Estimates, from a fitted model

Table. ML-estimated band gap [electron-volts].
Rb2Te0.98S0.02Br6 2.03
SrAl2Sb4Te10 0.60
LiCaSb 1.36
S3VZn 1.12
YFe2P3O12 2.70
AlSn 0.59
TiCo0.3Ni0.7O3 2.27
Na2Nd2SiS6 3.16
Gd2O2Se0.94S0.06 3.63
CaFe0.4Zn0.6SeO 2.07
Cd0.2Ga0.8Sb0.89Te0.11 0.66
K4Yb0.4Mo5H4Se1.6O23 3.13
InKBr3 2.85
MoVH3O7 3.19
Ag2S4SiZn0.98Cd0.02 3.19
Ag2BeGe0.03Si0.97Se4 2.69
Ba0.04Sr1.96CN2Cl2 4.99
Bi4InTmS9 1.17
Ca14Ge5O24 4.92
Mg0.9Zn0.1WN2 1.89
Rb2Ge2Hg3Se8 2.02
hexagonal NdHg3P3 [P6_3/mmc] 0.49
SmCo2O3F2 1.84
K2WTeO6 3.78